Calculated results with some random noise added

We ran approximate hybrid DFT (HSE06) on a vacancy of Hf next to interstitial H in HfO2 [Pca21] (remark: the host may rearrange around v_Hf–H_i(0)) and found that its transition level above valence band (0/-1) is 1.25 eV.
When substitutional zinc next to substitutional phosphorus in Si is calculated with approximate hybrid DFT (HSE06) (remark: at or just beyond a band edge in HSE06), the transition level above valence band (+1/0) is -0.35 eV.
When a nitrogen vacancy next to an oxygen-on-nitrogen substitution in AlN is calculated with approximate hybrid DFT (HSE06), the transition level above valence band (+1/0) is 3.57 eV.
When a magnesium-on-silicon substitution next to a fluorine-on-oxygen substitution in low quartz (SiO2) is calculated with approximate hybrid DFT (HSE06), the transition level above valence band (0/-1) is 1.93 eV.
We ran approximate hybrid DFT (HSE06) on a zinc vacancy next to an oxygen vacancy in InGaZnO4 [No. 10] (an ordered alloy) (remark: at or just beyond a band edge in HSE06) and found that its transition level above valence band (0/-2) is 3.02 eV.
When Ge on La's site next to a vacancy of La in hexagonal La2O3 [P-3m1] is calculated with approximate hybrid DFT (HSE06) (remark: the host may rearrange around Ge_La–v_La(-4); Ge_La–v_La(-4) may not be converged; Ge_La–v_La can rearrange into a lower defect), the transition level above valence band (-2/-4) is 4.16 eV.
We ran approximate hybrid DFT (HSE06) on a gallium-on-zirconium substitution next to a fluorine-on-oxygen substitution in monoclinic ZrO2 and found that its transition level above valence band (+1/0) is 0.7 eV.
We ran approximate hybrid DFT (HSE06) on F on O's site next to N on O's site in rhombohedral LaAlO3 [R-3c] (remark: the host may rearrange around F_O–N_O(+2)) and found that its transition level above valence band (+2/+1) is 1.47 eV.
We ran approximate hybrid DFT (HSE06) on Be on B's site next to Mg on B's site in h-BN [P63/mmc] (remark: Be_B–Mg_B(+2) can rearrange into a lower defect; the host may rearrange around Be_B–Mg_B(+1)) and found that its transition level above valence band (+2/+1) is 0.2 eV.
We ran approximate hybrid DFT (HSE06) on an indium vacancy next to a zirconium-on-indium substitution in bixbyite In2O3 (remark: Zr_In–v_In(+2) can rearrange into a lower defect; the host may rearrange around Zr_In–v_In(+2); the host may rearrange around Zr_In–v_In(+1)) and found that its transition level above valence band (+2/+1) is 0.41 eV.
When N on O's site in rutile GeO2 [P42/mnm] is calculated with approximate hybrid DFT (HSE06), the transition level above valence band (0/-1) is 2.92 eV.
We ran approximate hybrid DFT (HSE06) on interstitial hydrogen next to an iron-on-gallium substitution in GaN and found that its transition level above valence band (+1/0) is 0.85 eV.
When a tin-on-gallium substitution next to a nitrogen-on-oxygen substitution in β-Ga2O3 is calculated with approximate hybrid DFT (HSE06), the transition level above valence band (+1/0) is 1.37 eV.
When an oxygen vacancy next to a fluorine-on-oxygen substitution in alpha-Al2O3 [No. 167] is calculated with approximate hybrid DFT (HSE06) (remark: F_O–v_O(-2) has rearranged away from the named sites; at or just beyond a band edge in HSE06), the transition level above valence band (-2/-3) is 8.44 eV.
We ran approximate hybrid DFT (HSE06) on interstitial oxygen next to a gallium-on-silicon substitution in 4H-SiC and found that its transition level above valence band (-1/-3) is 2.49 eV.
We ran approximate hybrid DFT (HSE06) on La on Zr's site in HfZrO4 [Pc] (an ordered alloy) (remark: the host may rearrange around La_Zr(+1)) and found that its transition level above valence band (+1/0) is 0.59 eV.